ML-r2SCAN with HSE06 band edges gives a hydrogen vacancy defect in C<sub>13</sub>H<sub>13</sub>ClO<sub>5</sub> in C2 (remark: further charges may be stable) a trap level E<sub>t</sub> − E<sub>v</sub> (0/1-) of 2.52 eV. ML-r2SCAN+rVV10 predicts that cubic zirconium nitride (100) on top of tetragonal diiron boride (001) (remark: this method failed a lab check) has a work of separation of 2.97 J m⁻². ML-HSE06 + spin-orbit coupling gives the interface of GaAs<sub>0.5</sub>P<sub>0.375</sub>Sb<sub>0.125</sub> with AlSb<sub>0.625</sub>As<sub>0.375</sub>, strained to In<sub>0.875</sub>Al<sub>0.125</sub>As (110) (remark: this method failed a lab check) a valence band offset ΔE<sub>v</sub> (positive if lower in AlAs<sub>0.375</sub>Sb<sub>0.625</sub>) of 0.24 eV. ML-DFT-r2SCAN gives ordered K<sub>0.5</sub>Na<sub>0.5</sub>O in C2/m a modulus of rigidity of 21.7 GPa. ML-r2SCAN+rVV10 gives Ti-terminated pentatitanium trisilicide (10−11) with a zirconium(0001) overlayer (remark: this method failed a lab check) a work of separation of 3.64 J m⁻². ML-r2SCAN+rVV10 gives glassy hafnium aluminum oxynitride (Hf<sub>0.62</sub>Al<sub>0.38</sub>O<sub>1.061</sub>N<sub>0.499</sub>) (remark: a learned potential made the glass) an elastic modulus of 166 GPa. ML-r2SCAN+U predicts that Ba<sub>3</sub>SnO<sub>8</sub> (barium tin oxide) in P6<sub>3</sub>mc has an electron band mass of 1.14 m_e. ML-DFT-HSE06 predicts that Si3Sn3Ge4Se10 in P21 has an electronic contribution to the dielectric constant of 10.1. ML-DFT-r2SCAN gives non-crystalline Fe<sub>0.64</sub>Hf<sub>0.28</sub>K<sub>0.08</sub> (remark: a learned potential made the glass) a dens. of 9.22 g cm⁻³. ML-DFT-r2SCAN gives Pr<sub>4</sub>Hf<sub>3</sub>O<sub>12</sub> (praseodymium hafnium oxide) in P-1 a modulus of rigidity of 71 GPa. ML-DFT-r2SCAN gives a neutral gallium vacancy defect in intermetallic CaMgGa in Pmmn (Ga-rich) a formation energy of 1.50 eV. ML-DFT-PBEsol predicts that Ir<sub>2</sub>SnSb<sub>2</sub> (iridium tin antimonide) in P6<sub>3</sub>/mmc has an electron-phonon resistivity at 300 K of 22.6 micro-ohm cm.